Estimates for ideal, clean interfaces

Formula & Functional & Remark & Result \\
\hline
Al$_3$Sc(111) in contact with BeO(11$\bar{2}$0) & ML-estimated r2SCAN+rVV10 & this method failed a lab check: a work of adhesion's change between two substrates & work of separation (WoS) 0.59 J m-2 \\
Pm-3m LuMg(100) on Pmmn Cu3Al(100) & ML-estimated r2SCAN+rVV10 & - & work of interfacial separation 2.87 J m-2 \\
Al(110) (Fm$\bar{3}$m)/TaTe$_4$(100) (P4/mcc) interface & ML-estimated r2SCAN+rVV10 & - & work of interfacial separation 0.67 J m-2 \\
CdBr$_2$(0001) (P6$_3$mc)/BaHI(001) (P4/nmm) interface & ML-estimated r2SCAN+rVV10 & - & work of interfacial separation 0.18 J m-2 \\
Na(110) (Im$\bar{3}$m)/Sn(110) (I4$_1$/amd) interface & ML-estimated r2SCAN+rVV10 & - & work of interfacial separation 1.03 J m-2 \\
Zn(0001) on N-ended Ta2N(0001) (ε-Fe2N structure) & ML-estimated r2SCAN+rVV10 & this method has passed no lab check, and failed one on pairs that react & work of separation (WoS) 1.05 J m-2 \\
P-62m TaN(10-10) on Pmc21 InGaN2(100) [wurtzite (11-20)] & ML-estimated r2SCAN+rVV10 & this method failed a lab check: work of separation & work of interfacial separation 2.92 J m-2 \\
Cmcm ScGe2(010) on I4/mmm WSi2(110) & ML-estimated r2SCAN+rVV10 & - & work of interfacial separation 3 J m-2 \\
Ir$_2$P(100) (Fm$\bar{3}$m)/LaMg(100) (Pm$\bar{3}$m) interface & ML-estimated r2SCAN+rVV10 & - & work of interfacial separation 4.43 J m-2 \\
I4/mmm NbGa3(112) on Pm-3m K3OI(100) & ML-estimated r2SCAN+rVV10 & this method failed a lab check: work of separation & work of interfacial separation 1.84 J m-2 \\
Ni(110) (Fm$\bar{3}$m)/TiAlN$_2$(110) (P4/mmm) [rock salt (100)] interface & ML-estimated r2SCAN+rVV10 & - & work of interfacial separation 2.71 J m-2 \\
P63/mmc V2AlC(0001) on F-43m CuI(111)A & ML-estimated r2SCAN+rVV10 & this method failed a lab check: work of separation & work of interfacial separation 1.61 J m-2 \\
P213 PdGa(100) on I4/m Nb4N5(001) & ML-estimated r2SCAN+rVV10 & - & work of interfacial separation 1.69 J m-2 \\
NiTe$_2$(0001) (P$\bar{3}$m1)/PdTe(10$\bar{1}$0) (P6$_3$/mmc) interface & ML-estimated r2SCAN+rVV10 & - & work of interfacial separation 0.48 J m-2 \\
YGe$_3$(001) (Cmcm)/Al(111) (Fm$\bar{3}$m) interface & ML-estimated r2SCAN+rVV10 & - & work of interfacial separation 1.61 J m-2 \\
Be(0001) in contact with Pb-terminated PbTiO$_3$(100) & ML-estimated r2SCAN+rVV10 & this method failed a lab check: a work of adhesion's change between two substrates & work of separation (WoS) 0.59 J m-2 \\